# A fitted model's guesses

ZnPt3 [P63/mmc], vacancy-mediated Pt self-diffusion, path: the easiest
functional: ML-r2SCAN on a learned potential's paths
activation energy for migration: 1.42 eV

ZnSiO2(OH)2 [P2/c], vacancy-mediated H self-diffusion, ion charge: 2, path: the easiest
functional: ML-HSE06 on a learned potential's paths
activation energy for migration: 0.86 eV

Be3MoN4 [Pmn21], vacancy-mediated Be self-diffusion, ion charge: 2, path: the easiest
functional: ML-HSE06 on a learned potential's paths
activation energy for migration: 1.61 eV

TmVP2O9 [P21/m], O migration by the vacancy mechanism, charge: -2, path: the easiest
functional: ML-HSE06 on a learned potential's paths
activation energy for migration: 0.78 eV

ditantalum carbide (Ta2C) [Pbcn], vacancy-mediated Ta self-diffusion, path: the easiest
functional: ML-r2SCAN on a learned potential's paths
activation energy for migration: 2.91 eV

Cd5SrO6 [C2/m], vacancy-mediated Cd self-diffusion, ion charge: 2, path: the easiest
functional: ML-HSE06 on a learned potential's paths
activation energy for migration: 1.11 eV

dibismuth tritelluride (Bi2Te3) [R-3m], vacancy-mediated Bi self-diffusion, ion charge: 3, path: the easiest
functional: ML-r2SCAN+rVV10 on a learned potential's paths
activation energy for migration: 1.41 eV

BaMnO2Cl [Cmcm], Ba_{i} migration, ion charge: 1, path: the easiest
functional: ML-HSE06 on a learned potential's paths
activation energy for migration: 0.91 eV

Mo(N3)3 [Pm-3m], vacancy-mediated N self-diffusion, path: the easiest
functional: ML-r2SCAN on a learned potential's paths
activation energy for migration: 0.61 eV

Ti(CrF6)F [Imma], vacancy-mediated Ti self-diffusion, ion charge: 2, path: the easiest
functional: ML-HSE06 on a learned potential's paths
activation energy for migration: 2.28 eV

ordered Mg0.5Zn0.5S [P-62m], S_{i} migration, path: the easiest
functional: ML-HSE06 on a learned potential's paths
activation energy for migration: 0.61 eV

Ag16HgCd7Si8S32 [Cm], vacancy-mediated Ag self-diffusion, ion charge: 1, path: the easiest
functional: ML-r2SCAN on a learned potential's paths
activation energy for migration: 0.52 eV

Mg2PdAg [Fm-3m], Pd_{i} migration, path: the easiest
functional: ML-r2SCAN on a learned potential's paths
activation energy for migration: 0.38 eV

barium manganese arsenide (BaMn2As2) [I4/mmm], vacancy-mediated Ba self-diffusion, ion charge: 2, path: the easiest
functional: ML-r2SCAN on a learned potential's paths
activation energy for migration: 1.34 eV

CsLiCeBr6 [P-31c], Br_{i} migration, ion charge: -1, path: the easiest
functional: ML-r2SCAN+rVV10 on a learned potential's paths
activation energy for migration: 0.42 eV

Ac5ScPd4 [P4/mmm], Ac_{i} migration, path: the easiest
functional: ML-r2SCAN on a learned potential's paths
activation energy for migration: 0.31 eV

Pb3Ga3Ge2SbO14 [P321], Pb migration by the interstitial mechanism, charge: 2, path: the easiest
functional: ML-HSE06 on a learned potential's paths
activation energy for migration: 0.32 eV

CsErSe2 [P63/mmc], vacancy-mediated Cs self-diffusion, ion charge: 1, path: the easiest
functional: ML-HSE06 on a learned potential's paths
activation energy for migration: 0.47 eV

CuZn2O3 [Pm], vacancy-mediated Cu self-diffusion, ion charge: 3, path: the easiest
functional: ML-r2SCAN on a learned potential's paths
activation energy for migration: 1.04 eV

Zr8GeSi7 [P-1], Si migration by the vacancy mechanism, path: the easiest
functional: ML-r2SCAN on a learned potential's paths
activation energy for migration: 1.14 eV

Li2CdSnS4 [C2], Li_{i} migration, ion charge: 3, path: the easiest
functional: ML-HSE06 on a learned potential's paths
activation energy for migration: 0.50 eV

ScB3S6 [P-6], S migration by the vacancy mechanism, charge: -2, path: the easiest
functional: ML-HSE06 on a learned potential's paths
activation energy for migration: 1.17 eV

Mg2ZnS3 [Fdd2], Mg migration by the vacancy mechanism, charge: 2, path: the easiest
functional: ML-r2SCAN on a learned potential's paths
activation energy for migration: 0.76 eV

HgCdSeS [Cc], vacancy-mediated Se self-diffusion, ion charge: 1, path: the easiest
functional: ML-HSE06 on a learned potential's paths
activation energy for migration: 0.82 eV